# Neural-network predictions

Compound & Space group & System & Theory & Remark & Defect's formation energy in mid-gap, under the growth that favours it [eV] \\
\hline
magnesium indium tin arsenide (MgIn$_{2}$SnAs$_{4}$) & I$\bar{4}$2m & H in an interstitial position (H$_{i}$) & an ML model of the study of a defect (r2SCAN+rVV10, against HSE06's band edges) & further charges may be stable & 1.35 \\